Estimates, from a fitted model

For each compound: ML-estimated highest phonon frequency [cm⁻¹]; ML-estimated melting point [K]; ML-estimated coefficient of linear thermal expansion [10⁻⁶ K⁻¹]; ML-estimated formation enthalpy [eV/atom]
LiCd(BO2)3 = 1514 1218 13.5 -2.43
IrAgC2 = 1286 1455 8.7 0.34
Nb3Si2Ag5O14 = 1044 1292 8.9 -2.09
germanium diphosphide (GeP2) = 427 990 13.3 -0.11
LiBr0.96Cl0.04 = 186 806 49.1 -1.83
LiBr0.94Cl0.06 = 192 804 48.9 -1.83
ZrCdO3 = 653 2092 7.9 -2.81
K2Y2Zr3O10 = 762 2347 8.5 -3.52